Estimates, from a fitted model

# ML-estimated band gap energy [electron-volts]; ML-estimated high-frequency relative permittivity; ML-estimated enthalpy of formation ΔH_f [eV/atom]; ML-estimated relative permittivity
Cd$_2$BN$_2$Cl is 2.7 4.05 -0.63 9.7
Sr$_{1.5}$Ca$_{1.5}$N$_{0.92}$O$_{0.06}$Sb is 1.2 7.9 -1.2 23.4
terbium silver oxide (TbAgO$_2$) is 3.4 4.49 -2.5 10.1
Na$_{12}$MgSn$_3$Hg$_3$Te$_{16}$ is 1.2 6.6 -0.69 12.5
CaMnSeO (No. 62) is 2.6 4.75 -2.1 11.6
Hg6As2RuSe8Br5 is 1.8 7.4 -0.35 19.2
manganese tin oxide (MnSn$_2$O$_4$) is 2.3 4.52 -1.8 12.3
calcium yttrium gallium telluride (Ca$_2$YGaTe$_5$) is 1.1 7.6 -1.4 15.6
Cd0.2Ga0.8Sb0.76Te0.24 is 0.78 13.2 -0.26 15.1
bismuth lanthanum bromide (Bi$_{0.99}$La$_{0.01}$Br$_3$) is 2.6 5.4 -0.73 10.9
ZnGa$_2$S$_{3.2}$O$_{0.8}$ is 3.5 4.91 -1.2 8.6
Y$_4$Ti(TeO)$_4$ is 0.22 8.5 -2.6 26.3
Lu2C0.01Si1.99O7 is 7.2 3.02 -3.5 8.1
KTa$_2$I$_3$O$_{13}$ is 3.8 3.89 -1.5 22.2
Fmmm Cs2BPd3S6 is 1.8 5.3 -0.75 8.7
ZnCd$_3$(SeBr$_2$)$_2$ is 2.7 4.32 -0.9 8.6